Surrogate-model predictions

With ML-r2SCAN+rVV10, we obtain for Pm-3m TbMg(110) on I41/a CaMoO4(001) (remark: this method failed a lab check: work of separation) a work of separation of 2.03 J/m².

Calculations on P4/mmm PdHg(110) on I4/mcm Ta2Ni(110) with ML-r2SCAN+rVV10 yield a work of separation of 3.57 J/m².

Calculations on Mg3Sb2(01-11) (P-3m1) with a TiAl(110) (P4/mmm) overlayer with ML-r2SCAN+rVV10 (remark: this method failed a lab check: work of separation) yield a work of separation of 1.32 J/m².

Calculations on ZnS(111)B (F-43m) with a KLaO2(0001) (R-3m) overlayer with ML-r2SCAN+rVV10 yield a work of separation of 1.03 J/m².